Machine-learning estimates, not calculations

crystal & space group & system & functional & remark & result \\
\hline
α-Al2O3 & R-3c & As on O's site next to interstitial H & surrogate HSE06 & - & binding energy (positive if they attract) (Fermi level at mid-gap) 1.97 eV \\
β-Ga₂O₃ & C2/m & Ba–Cl defect pair (Ba_{Ga}–Cl_{O}) & ML-HSE06 & - & binding energy (positive if they attract) (Ba_Ga(+1) + Cl_O(+1) → Ba_Ga–Cl_O(+2)) 0.2 eV \\
AlN & - & Br–Mn defect pair (Br_{N}–Mn_{Al}) & estimated HSE06 & - & binding energy (positive if they attract) (Fermi level at the valence band's top) -1.33 eV \\
bixbyite In2O3 & Ia-3 & Li on In's site next to interstitial O & estimated HSE06 & shallow levels aren't counted & transition level above valence band (+1/0) 0.75 eV \\
monoclinic HfO2 & P21/c & vacancy of O next to interstitial Li & ML-predicted HSE06 & shallow levels aren't counted & transition level below conduction band (0/-1) 0.53 eV \\
Ge & - & Cu–Mn defect pair (Cuᵢ–Mnᵢ) & ML-estimated HSE06 & shallow levels aren't counted & transition level above valence band (+1/0) 0.66 eV \\
C & Fd-3m & Si on C's site next to interstitial N & ML-estimated HSE06 & shallow levels aren't counted & transition level above valence band (0/-1) 3.1 eV \\
Si & - & Cl–Fe defect pair (Cl_{Si}–Feᵢ) & ML-HSE06 & shallow levels aren't counted & transition level above valence band (+2/+1) 0.36 eV \\
ZrO2 & P21/c & Al migration by the vacancy mechanism, monoclinic, on Zr's site, paired with a vacancy of Zr, charge -5 & ML-r2SCAN & - & migration barrier 2.22 eV \\
rutile SnO₂ & - & Ag–Zn defect pair (Ag_{Sn}–Zn_{Sn}) & ML-HSE06 & - & binding energy (positive if they attract) (Fermi level at the conduction band's bottom) -1.92 eV \\
ZnO & - & migration of the Mo interstitial, +1 charge state & ML-estimated r2SCAN & - & migration barrier 0.92 eV \\
4H-SiC & P63mc & interstitial Cu next to interstitial Ni & surrogate HSE06 & - & binding energy (positive if they attract) (Fermi level at the valence band's top) -0.32 eV \\
β-Si₃N₄ & P6₃/m & Ag–B defect pair (Ag_{Si}–B_{Si}) & ML-estimated HSE06 & shallow levels aren't counted & transition level below conduction band (-3/-4) 1.99 eV \\
HfZrO₄ & Pc & Ca–Ta defect pair (Ca_{Hf}–Ta_{Hf}), ordered alloy & estimated HSE06 & shallow levels aren't counted & transition level above valence band (-3/-5) 5.38 eV \\
rutile TiO₂ & - & substitutional As on the Ti site complexed with vanadium at an interstitial site & ML-estimated HSE06 & - & binding energy (positive if they attract) (between neutral defects) 0.93 eV \\
fluorite-type CaF₂ & - & migration of the Mo interstitial, +2 charge state & surrogate HSE06 & - & migration barrier 1.98 eV \\